Machine-learning estimates, not calculations

| compound | method | remark | work of separation [J/m²] |
|---|---|---|---|
| Bi(0001) on Ca-ended CaTiO3(010) (orthorhombic perovskite structure) | estimated r2SCAN+rVV10 | this method failed a lab check: a work of adhesion's change between two substrates | 0.39 |
| rhombohedral Pd20Te7(01-12)/mullite-type Bi2Al4O9(100) interface | estimated r2SCAN+rVV10 | this method failed a lab check: work of separation | 0.97 |
| orthorhombic FeAl3Si2(100)/λ-LaBO3(011) interface | estimated r2SCAN+rVV10 | this method failed a lab check: work of separation | 1.06 |
| Im-3m Ta(110) on P63mc ZnO(11-20) | estimated r2SCAN+rVV10 | this method failed a lab check: work of separation | 3.04 |
| Pm-3m VTc(110) on Pa-3 CuS2(110) | estimated r2SCAN+rVV10 | - | 3.5 |
| Os(0001) on GeO2(100) (rutile structure) | estimated r2SCAN+rVV10 | this method failed a lab check: a work of adhesion's change between two substrates | 1.34 |
| hexagonal tantalum disulfide (0001)/orthorhombic ditungsten carbide (010) interface | estimated r2SCAN+rVV10 | - | 2.3 |
| hexagonal niobium nitride (10-11)/rhombohedral Pd20Te7(01-12) interface | estimated r2SCAN+rVV10 | - | 3.27 |
| cubic CoGa(111)/hexagonal molybdenum ditelluride (0001) interface | estimated r2SCAN+rVV10 | this method failed a lab check: work of separation | 1.19 |
| cubic nickel monoaluminide (110)/Th3P4-type Th3Sb4(110) interface | estimated r2SCAN+rVV10 | this method failed a lab check: work of separation | 1.86 |
| cubic lanthanum monoselenide (100)/hexagonal niobium nitride (10-10) interface | estimated r2SCAN+rVV10 | - | 2.12 |
| fcc platinum(100)/tetragonal lanthanum copper oxysulfide (101) interface | estimated r2SCAN+rVV10 | this method failed a lab check: work of separation | 1.93 |